monoclinic In₂S₅ [P2₁/c, no. 14] by ML-DFT-r2SCAN -> effective mass (holes) 1.83 mₑ
rhombohedral IrZr₃La₇O₁₉ [R3̄, no. 148] by ML-DFT-r2SCAN -> effective mass (holes) 14.4 mₑ
rhombohedral KUSiO₆H [R3m, no. 160] by ML-DFT-r2SCAN -> effective mass (holes) 3.12 mₑ
tetragonal GaInRb₂Te₄ [I4̄2m, no. 121] by ML-r²SCAN+rVV10 -> effective mass (holes) 0.81 mₑ
cubic SnSb₁₂O₂₀ [I23, no. 197] by ML-DFT-r2SCAN -> effective mass (holes) 1.97 mₑ
trigonal FrCs₂P₂F₉ [P3̄m1, no. 164] by ML-r²SCAN+rVV10 -> effective mass (holes) 4.4 mₑ
Cs10CaSc3SiTe12 [C2/m] by ML-r²SCAN+rVV10 -> effective mass (holes) 13.5 mₑ
Ca9La2S12 [C2/m] by ML-r²SCAN+rVV10 -> effective mass (holes) 1.27 mₑ
triclinic C₁₃H₁₁I₃OS [P1̄, no. 2] by ML-r²SCAN+rVV10 -> effective mass (holes) 4.8 mₑ
triclinic C₁₄H₂₀ClPtN₂S [P1̄, no. 2] by ML-r²SCAN+rVV10 -> effective mass (holes) 13.3 mₑ
triclinic Mn₃Ca₃N₅ [P1̄, no. 2] by ML-r²SCAN, averaged at 300 K, over all directions -> mean hole effective mass m_h* 3.5 mₑ
Mg3PN [Pnma] by ML-DFT-r2SCAN -> effective mass (holes) 0.61 mₑ
hexagonal TiH₂Br₃ [P6₃/mmc, no. 194] by ML-r²SCAN+U+rVV10 -> effective mass (holes) 3.7 mₑ
Ni3Br2Cl4 [Pmmn] by ML-r²SCAN+U+rVV10 -> effective mass (holes) 1.81 mₑ
monoclinic BaAs₂Se₄ [Cc, no. 9] by ML-r²SCAN+rVV10 -> effective mass (holes) 1.65 mₑ
tetragonal C₁₀H₆N₂O₄ [I4, no. 79] by ML-r²SCAN+rVV10, without spin-orbit coupling, averaged at 300 K, over all directions -> mean hole effective mass m_h* 5.1 mₑ
orthorhombic Fe₂CsS₂ [Cmcm, no. 63] by ML-DFT-r2SCAN -> effective mass (holes) 3.4 mₑ
orthorhombic Mo₂YF₁₁ [Ibam, no. 72] by ML-r²SCAN+U -> effective mass (holes) 11.0 mₑ
rhombohedral Na₆UGeMoO₁₁ [R3, no. 146] by ML-r²SCAN+rVV10 -> effective mass (holes) 12.2 mₑ
Eu5(BO3)3Cl [C2221] by ML-DFT-r2SCAN -> effective mass (holes) 45 mₑ
triclinic Li₄Y₂SiGePdO₁₁ [P1, no. 1] by ML-DFT-r2SCAN -> effective mass (holes) 6.4 mₑ
Bi3CrS6 [P21/m] by ML-r²SCAN+rVV10 -> effective mass (holes) 1.59 mₑ
hexagonal ScCsSe₂ [P6₃/mmc, no. 194] by ML-r²SCAN+rVV10 -> effective mass (holes) 0.74 mₑ
monoclinic KSbF₅ [Cm, no. 8] by ML-DFT-r2SCAN -> effective mass (holes) 7.8 mₑ
Y15VO16(O2)8 [Cm] by ML-DFT-r2SCAN -> effective mass (holes) 6.6 mₑ
Ba2MgTeS2 [Pnma] by ML-r²SCAN+rVV10, without spin-orbit coupling, averaged at 300 K, over all directions -> mean hole effective mass m_h* 0.88 mₑ
orthorhombic V₄Y₃LaO₁₆ [C222, no. 21] by ML-DFT-r2SCAN -> effective mass (holes) 4.4 mₑ
cubic Ta₂BaO₆ [Fm3̄m, no. 225] by ML-DFT-r2SCAN -> effective mass (holes) 2.07 mₑ
Te4H5Y5O2 [P21/c] by ML-r²SCAN+rVV10 -> effective mass (holes) 0.70 mₑ
MgCoO(AsO4) [P-1] by ML-r²SCAN+U -> effective mass (holes) 3.6 mₑ
triclinic Na₂S₂O₈ [P1̄, no. 2] by ML-DFT-r2SCAN -> effective mass (holes) 15.8 mₑ
trigonal PtV₃Ti₂Cs₃I₁₈ [P3̄, no. 147] by ML-r²SCAN+U+rVV10 -> effective mass (holes) 4.4 mₑ